Surrogate-model predictions

estimated HSE06 predicts that a single Cr interstitial and one B atom in place of a host Si atom on neighbouring sites in 4H-SiC has a binding energy of the +1 complex of 2.33 eV.
ML-predicted r2SCAN predicts that the 0 state of O-site Te with an adjacent O vacancy in Ga2O3 (β-phase) has a long-range migration barrier of 3.65 eV.
estimated HSE06 gives N at an interstitial site with Ni at an interstitial site as its nearest neighbour in fluorite CaF2 (remark: shallow levels aren't counted) a ε(+2/+1) above the valence band maximum of 2.95 eV.
ML-predicted HSE06 gives a Zn atom occupying a Hf site paired with a Na atom at an interstitial site in hafnon (HfSiO4) (remark: shallow levels aren't counted) a 0/-1 level, VBM-referenced of 0.85 eV.
ML-estimated HSE06 predicts that a single F interstitial directly beside an interstitial Cu atom in rutile GeO2 has a binding energy (positive if they attract) (Cu_i(+1) + F_i(-1) → Cu_i–F_i(0)) of 0.9 eV.
surrogate HSE06 predicts that Sc occupying one Ga site immediately neighbouring a single Te atom replacing As in zinc-blende GaAs has a complex binding energy for total charge +1 of 0.09 eV.
ML-predicted HSE06 predicts that a H_i interstitial beside silicon on the nitrogen site in wurtzite GaN (remark: shallow levels aren't counted) has a +1/0 level relative to the VBM of 0.72 eV.
surrogate HSE06 gives the Mo-on-Hf substitution and Fe at a site normally held by Hf on neighbouring sites in monoclinic HfO2 in P21/c an association energy for Fe_Hf(+1) + Mo_Hf(+2) → Fe_Hf–Mo_Hf(+3) of -0.45 eV.
ML-estimated r2SCAN predicts that As interstitial carrying total charge 0 in zinc-blende ZnSe has a migration barrier of 0.46 eV.
ML-estimated HSE06 gives the Be_Al-Fe_Al complex in α-Al2O3 a binding energy for E_F pinned at the conduction band's bottom of -0.73 eV.
surrogate HSE06 predicts that Ga on Al's site next to Mo on Al's site in wurtzite AlN in P63mc has a binding energy associated with Ga_Al(0) + Mo_Al(+3) → Ga_Al–Mo_Al(+3) of -0.11 eV.
estimated HSE06 predicts that the Be_C-F_i complex in cubic diamond (C) (remark: shallow levels aren't counted) has a thermodynamic -2/-3 level above the valence band of 4.47 eV.
ML-estimated r2SCAN gives the +4 state of interstitial Ta atoms in ZrO2 in P21/c (monoclinic) a long-range migration barrier of 2.27 eV.
ML-HSE06 gives a nearest-neighbor pair of a Co_i interstitial and substitutional Hf on the Ga sublattice in zinc-blende GaP in F-43m a reaction energy gain for Hf_Ga(+1) + Co_i(+1) → Hf_Ga–Co_i(+2) of -0.25 eV.
estimated HSE06 gives the N interstitial adjacent to the Ti-on-B substitution in BN in F-43m (remark: shallow levels aren't counted) a transition level above valence band (-1/-2) of 5.45 eV.
estimated HSE06 predicts that Si substituting for O next to a Li atom at an interstitial site in HfZrO4 in Pc (an ordered alloy) has a fixed-charge binding energy (q = +7) of -0.43 eV.